Approximate values from a learned model for real and hypothetical materials:

We ran an ML model of a dielectric-dependent hybrid+SOC on the Ba0.5Ca0.5TiO3/Ca0.5Pb0.5Hf0.5Ge0.5O3 heterojunction, coherently strained to (001)-oriented Ca0.5Pb0.5HfO3 (remark: this method failed a lab check) and found that its valence band discontinuity ΔEv (positive if higher in Ba0.5Ca0.5TiO3) is -0.7 eV. When the PbTiO3/KNbO3 heterojunction, coherently strained to (001)-oriented LSAT is calculated with an ML model of a dielectric-dependent hybrid+SOC (remark: this method failed a lab check), the valence band discontinuity ΔEv (positive if higher in PbTiO3) is 1.3 eV. When the β-Al0.75In0.25GaO3/β-(Al0.375Ga0.625)2O3 heterojunction, coherently strained to (010)-oriented β-Al1.25Ga0.75O3 is calculated with an ML model of a dielectric-dependent hybrid+SOC (remark: this method failed a lab check), the valence band discontinuity ΔEv (positive if higher in β-Al0.75In0.25GaO3) is 0.1 eV. When the SrHfO3/Y0.5Bi0.5ScO3 heterojunction, coherently strained to (001)-oriented PbSnO3 is calculated with an ML model of a dielectric-dependent hybrid+SOC (remark: this method failed a lab check), the valence band discontinuity ΔEv (positive if higher in SrHfO3) is -1.3 eV.